Surrogate-model predictions

Task: estimate the estimated r²SCAN+rVV10 result for P21/m TaSe3 (001) with a Pnma MoGe2 (101) overlayer.
Answer: work of separation per unit area 1.42 J m-2

Q: What does estimated r²SCAN+rVV10 give for P63/mmc MoS2(0001) on P63/mmc BN(0001)?
A: The work of separation per unit area is 0.34 J m-2.

Task: estimate the estimated r²SCAN+rVV10 result for P6/mmm YB2 (11-20) with a P6/mmm SrAg5 (0001) overlayer.
Answer: work of separation per unit area 2.13 J m-2

Q: What does estimated r²SCAN+rVV10 give for R-3c AlF3 (0001) with a P63/mmc Zn (0001) overlayer (remark: this method failed a lab check: work of separation)?
A: The work of separation per unit area is 0.23 J m-2.

Task: estimate the estimated r²SCAN+rVV10 result for Fm-3m Au (100) with a P-6m2 WN (10-12) overlayer.
Answer: work of separation per unit area 3.86 J m-2

Q: What does estimated r²SCAN+rVV10 give for P21/m ZrSe3 (001) with a P42/mbc SeO2 (100) overlayer?
A: The work of separation per unit area is 0.15 J m-2.

Q: What does estimated r²SCAN+rVV10 give for P4/nmm LaSF (101) with an I4/mmm TiGa3 (112) overlayer (remark: this method failed a lab check: work of separation)?
A: The work of separation per unit area is 0.95 J m-2.

Task: estimate the estimated r²SCAN+rVV10 result for Pa-3 PdAs2(100) on P-4m2 InGaSb2(112) [zincblende (110)] (remark: this method failed a lab check: work of separation).
Answer: work of separation per unit area 1.09 J m-2

Task: estimate the estimated r²SCAN+rVV10 result for R-3m KPrO2 (0001) with an I-42m V3S (110) overlayer (remark: this method failed a lab check: work of separation).
Answer: work of separation per unit area 0.54 J m-2

Task: estimate the estimated r²SCAN+rVV10 result for I-42d CuInSe2 (101) with a Pm-3m CuAu3 (100) overlayer (remark: this method failed a lab check: work of separation).
Answer: work of separation per unit area 1.39 J m-2

Task: estimate the estimated r²SCAN+rVV10 result for Cmcm YGe3 (010) with a Pa-3 CuS2 (100) overlayer.
Answer: work of separation per unit area 2.44 J m-2

Task: estimate the estimated r²SCAN+rVV10 result for P63/mmc NiAs (10-10) with a P4/mmm TiAl (101) overlayer.
Answer: work of separation per unit area 2.72 J m-2

Task: estimate the estimated r²SCAN+rVV10 result for Fm-3m Tl2PtCl6 (111) with a Fm-3m Ac (111) overlayer (remark: this method failed a lab check: work of separation).
Answer: work of separation per unit area 2.34 J m-2

Q: What does estimated r²SCAN+rVV10 give for P-4m2 AlGaAs2 (001) [zincblende (100)] with a Fd-3m MgAl2O4 (100) overlayer?
A: The work of separation per unit area is 1.43 J m-2.

Q: What does estimated r²SCAN+rVV10 give for Pnma IrSi(010) on P63/mmc Tm(0001)?
A: The work of separation per unit area is 4.15 J m-2.

Task: estimate the estimated r²SCAN+rVV10 result for C2/c SrAl4O7 (100) with a C2/c CaAl4O7 (100) overlayer.
Answer: work of separation per unit area 2.43 J m-2

Task: estimate the estimated r²SCAN+rVV10 result for Fm-3m ScSb (100) with an Imm2 Cu2SnTe3 (010) overlayer.
Answer: work of separation per unit area 0.45 J m-2

Task: estimate the estimated r²SCAN+rVV10 result for I-42m NiSi3P4 (102) with a P2/c ScTaO4 (110) overlayer.
Answer: work of separation per unit area 0.96 J m-2

Task: estimate the estimated r²SCAN+rVV10 result for P63/mcm Zr5Al3C (10-11) with a P21/m ZrTe3 (001) overlayer.
Answer: work of separation per unit area 1.86 J m-2

Task: estimate the estimated r²SCAN+rVV10 result for Im-3m Fe (110) with a C2/m TiO (201) overlayer.
Answer: work of separation per unit area 3.45 J m-2

Task: estimate the estimated r²SCAN+rVV10 result for R-3m Bi2Se3(0001) on R-3m RbHoS2(0001).
Answer: work of separation per unit area 0.25 J m-2

Q: What does estimated r²SCAN+rVV10 give for Pm-3m CoGa (110) with a Pbam Y4C5 (100) overlayer?
A: The work of separation per unit area is 1.69 J m-2.

Q: What does estimated r²SCAN+rVV10 give for Pbcn CaNb2O6 (100) with a Fd-3m Si (110) overlayer?
A: The work of separation per unit area is 0.48 J m-2.

Q: What does estimated r²SCAN+rVV10 give for Al (001)/Ti-ended Ti2SC (0001) (211 MAX structure) (remark: this method has passed no lab check, and failed one on pairs that react)?
A: The interface separation energy is 3.91 J m-2.